Rough figures, taken from calculations and perturbed at random

Formula & Symmetry & Case & Method & Remark & Result \\
\hline
monoclinic HfO2 & P2_1/c & Sn-Lu pair (Sn(Hf)–Lu(Hf)) & approximate HSE06 & - & transition level above valence band (0/-1) 0.92 eV \\
4H-SiC & - & S-O pair (S(C)–O(C)) & approximate HSE06 & O_C–S_C(+4) may not be converged & transition level above valence band (+4/+2) 0.96 eV \\